monoclinic Bi₂FrO₃F [P2₁/m] by ML-HSE06 hybrid DFT → ε_inf 3.81
triclinic PdK₂S₈O₂₆ [P1̄] by ML-r2SCAN meta-GGA → ε_inf 2.44